# Learned estimates of DFT results for materials that may not exist

ML-r²SCAN+rVV10 and r²SCAN predicts that KHo2AgSe4 (Cmcm) has a highest polar LO phonon frequency of 214 cm-1. ML-r2SCAN gives H6C2Se2O (Aem2, #39) a r2SCAN Eg w/o SOC of 2.37 eV. ML-r²SCAN+rVV10 gives PtCsRbP2 (Cmcm, #63) a formation energy per atom including spin-orbit coupling of -0.65 eV atom⁻¹. ML-r²SCAN+U shifted to the HSE06 gap gives Mn3Co2NiBr6F12 (C2) an E_onset (direct absorption, α = 1/μm) of 1.59 eV. ML-r²SCAN+rVV10 gives Ga2Te3 (Imm2, #44) a highest lattice vibrational frequency of 246 cm-1. ML-r²SCAN+U+rVV10 gives the CrH3(21-31) surface (R-3, #148) an occupied surface-state level above the bulk VBM of 0.362 eV. ML-r²SCAN+rVV10 predicts that MnMo2H14C10O15 (Pmmm, #47) has a spontaneous magnetization of 0.059 T. ML-r2SCAN predicts that the AgAsTiO3(010) surface (Cmcm, #63) has a direction-averaged surface stress (tensile positive) of 0.28 N/m.